Surrogate-model predictions for possibly hypothetical materials (not simulated directly).

cubic PdCu3(100) with a hexagonal Mg(0001) overlayer | ML-r²SCAN+rVV10 (remark: this method failed a lab check) | work of separation 2.83 J/m²
ordered Sb2Se2.25S0.75 [P-1, triclinic], S_Se–Se_S double antisite, charge: 0 | ML-r²SCAN+rVV10 | energy to exchange two nearby atoms -0.05 eV
As1 Ca2 Ga1 O1 [P2_1/m, monoclinic], at 300 K | ML-r²SCAN+rVV10 | isotopically pure lattice thermal conductivity 3.5 W/(m K)
Cs1 K3 Mo2 O20 U4 [P-1, triclinic] | ML-DFT-r2SCAN | formation energy -2.84 eV per atom
As2Te3 (arsenic telluride) [R-3m, rhombohedral] | ML-r²SCAN+rVV10 | mean lattice thermal conductivity with one isotope of each element at 300 K by the Boltzmann equation in r2SCAN 1.44 W/(m K)
Al0.25In0.75P/Zn0.625Mg0.375S0.6875Se0.3125 heterojunction, coherently strained to (001)-oriented AlAs0.875P0.125 | ML-HSE06 with spin–orbit coupling (remark: this method failed a lab check) | hole barrier from the first layer into the second 1.04 eV
amorphous HfO2-ZrO2-SiO2 (23 mol% ZrO2 and 19 mol% SiO2, balance HfO2) | ML-DFT-r2SCAN (remark: a learned potential made the glass) | static dielectric constant 16.3
β-Al0.75In0.5Ga0.75O3/β-AlGaO3 heterojunction, coherently strained to (010)-oriented β-Ga2O3 | an ML model of a dielectric-dependent hybrid with spin–orbit coupling (remark: this method failed a lab check) | electron barrier from the first layer into the second 1.14 eV
amorphous Te55Al19Se16Sb10 | an ML model of a learned potential | density 5.10 g/cm³
cubic TmNiSb(110) with a monoclinic CuAl(001) overlayer | ML-r²SCAN+rVV10 (remark: this method failed a lab check) | work of separation 2.39 J/m²
Ru2Be2Sr [R-3], (11-20) surface | an ML model of the study of adsorption in HSE06+D4 (starting from r²SCAN's structures) | adsorption energy of H by HSE06+D4 -0.98 eV
Ba3 Ca6 Ge2 Ni7 Si19 [Fm-3m, cubic] | ML-DFT-r2SCAN | plasma frequency 2.33 eV